Estimates for ideal, clean interfaces

We ran ML-r2SCAN+rVV10 on the Fm-3m Cu(111)/Fm-3m Pt(110) interface and found that its interfacial work of separation is 3.9 J/m².

When Pm-3n Mo3Ga(100) on Fm-3m Al(111) is calculated with ML-r2SCAN+rVV10, the interfacial work of separation is 4.1 J/m².

When P63/m Nb3Se4(10-10) on Pna21 MgGeN2(100) is calculated with ML-r2SCAN+rVV10 (remark: this method failed a lab check: work of separation), the interfacial work of separation is 1.8 J/m².

We ran ML-r2SCAN+rVV10 on the Pm-3m CuAu3(100)/Im-3m Na(100) interface and found that its interfacial work of separation is 1.5 J/m².